Within ML-r2SCAN, ScMn2Ga9 (space group R-3m) is found to have a modulus of rigidity of 39 GPa.
TiNb3In2C2 (space group P3m1) was studied in ML-r2SCAN, where its modulus of rigidity equals 104 GPa.